At the ML-r²SCAN with HSE06's shift level, GaSnAsSe glass (atomic ratio Ga:Sn:As:Se = 17:11:30:42) (remark: a learned potential made the glass; this method failed a lab check) shows a predicted Tauc gap of 1.02 eV.
According to ML-DFT-r2SCAN, CoZrB glass (atomic ratio Co:Zr:B = 81:15:4) (remark: a learned potential made the glass) has a formation energy of -0.01 eV/atom.
According to ML-r²SCAN with HSE06's shift, amorphous Ge21Te15S64 (remark: a learned potential made the glass; this method failed a lab check) has a predicted Tauc gap of 1.66 eV.
At the ML-DFT-r2SCAN level, a (310)-oriented cubic Ba11Mg2Zn8Ag4 surface [I-43m, cubic] shows a work function of 2.44 eV.
According to ML-r²SCAN, from the Fermi surface, tetragonal Bi2TaO4 [I4/mmm, tetragonal] has a mean plasma frequency of 4.50 eV.
According to ML-DFT-r2SCAN, amorphous Si63La37 oxide (remark: a learned potential made the glass) has a formation energy of -3.24 eV/atom.
At the ML-DFT-r2SCAN level, trigonal CaDy2YAl6Si6Ru2 [P3, trigonal] shows a formation energy of -0.63 eV per atom.
At the ML-DFT-r2SCAN level, Ba3Sc2(PO4)4 [P21/c] (remark: without LO-TO splitting) shows a highest zone-center phonon frequency of 1167 cm⁻¹.
At the ML-r²SCAN with hybrid band edges level, the a-ZrO2/SiGe3 interface (remark: a learned potential made the glass; this method failed a lab check) shows an electron barrier of 1.76 eV.
According to ML-DFT-r2SCAN, BeAu on amorphous ZrO2 (remark: a learned potential made the glass) has a unrelaxed work of separation of 2.65 J/m².
According to ML-r²SCAN+rVV10, tetragonal WO3(001) with a hexagonal Mg(10-10) overlayer (remark: this method failed a lab check) has a work of separation of 2.31 J/m².
At the ML-r²SCAN+rVV10 with HSE06 band edges level, orthorhombic InSbS3(001)/monoclinic ZrS3(001) shows a valence offset (film less substrate) of 0.17 eV.
According to ML-r²SCAN+rVV10 with HSE06 band edges, trigonal SrMg2As2(0001)/tetragonal MgAs4(101) has a valence offset (film less substrate) of -0.03 eV.
At the ML-DFT-r2SCAN level, orthorhombic Ba2Zr2O5 [Imma, orthorhombic] shows a formation energy of -3.25 eV per atom.
At the ML-DFT-r2SCAN level, Si–Ti–Al–O–N glass (15.1 at.% Si, 12.4 at.% Ti, 11.2 at.% Al, 39.8 at.% O and 21.4 at.% N) (remark: a learned potential made the glass) shows a formation energy of -2.30 eV/atom.
At the ML-r²SCAN+U level, tetragonal Cs2MnCl2F4 [I4/mmm, tetragonal] shows a hole mass of 3.8 m_e.
According to an ML model of a dielectric-dependent hybrid + spin-orbit coupling, β-AlIn0.5Ga0.5O3/β-Al0.5Ga1.5O3 on β-Ga2O3(010) (remark: this method failed a lab check) has an electron barrier from the first layer into the second of 0.44 eV.
At the ML model of a learned potential level, AsSbSe glass (atomic ratio As:Sb:Se = 28:9:63) shows a density of 4.46 g/cm³.
According to ML-r²SCAN+rVV10 with HSE06 band edges, F-43m GaP(110) on R-3m RbSmS2(0001), fit 2 (remark: 4f levels left out) has a valence offset (film less substrate) of -1.33 eV.
At the ML-r²SCAN with HSE06 band edges level, the interface between Lu5Si3 and GaN(000-1) (remark: this method failed a lab check) shows an electron barrier of 0.39 eV.
At the ML-r²SCAN with HSE06 band edges level, Po vacancy in CsAuPo [Pmma] (remark: further charges may be stable) shows a transition level above valence band (0/-1) of 1.39 eV.
According to ML-DFT-r2SCAN, orthorhombic Y4PdGe3 [Pmm2, orthorhombic] has a shear modulus of 45.8 GPa.
According to ML-DFT-r2SCAN, trigonal Ru2CuAl3 [P-3m1, trigonal] has a shear modulus of 107 GPa.
According to ML-DFT-r2SCAN, rhombohedral Hg5Bi2 [R-3m, rhombohedral] has a shear modulus of 5.6 GPa.